## Lu4Ra3O9(01-12) slab in R-3m
ML-r2SCAN meta-GGA results
E_vac − E_VBM: 3.9 eV

## Ac2PbO5(210) slab in Pnma
ML-r2SCAN meta-GGA results
E_vac − E_VBM: 5.6 eV

## CoMgO2(101) slab in P21/m
ML-r2SCAN+U+rVV10 results
E_vac − E_VBM: 4.5 eV

## CaBr2(110) slab in Pbcn
ML-r2SCAN meta-GGA results
E_vac − E_VBM: 7.4 eV

## Al5O9(10-2) slab in P-1
ML-r2SCAN+U results
E_vac − E_VBM: 6.9 eV

## Al2MgSiN4(20-1) slab in P21
ML-r2SCAN meta-GGA results
E_vac − E_VBM: 5.0 eV

## H17N5O5(010) slab in Cc
ML-r2SCAN+rVV10 results
E_vac − E_VBM: 5.7 eV

## SnIr2Se3O3 in R-3m, (01-12) surface
ML-r2SCAN+rVV10 results
E_vac − E_VBM: 5.4 eV

## HgLiCl3(20-1) slab in C2/m
ML-r2SCAN+D4 results
E_vac − E_VBM: 7.8 eV

## Cd2MgSe2S(010) slab in Cc
ML-r2SCAN meta-GGA results
E_vac − E_VBM: 6.3 eV

## SnK2O2(112) slab in P212121
ML-r2SCAN+U results
E_vac − E_VBM: 3.2 eV

## NaReSiO6 in P21, (110) surface
ML-r2SCAN+rVV10 results
E_vac − E_VBM: 7.5 eV